ML estimates for possibly hypothetical materials (not calculations).

CsAlSiO4 (Pna21) by ML-DFT-r2SCAN → mean electron effective mass 0.45 electron masses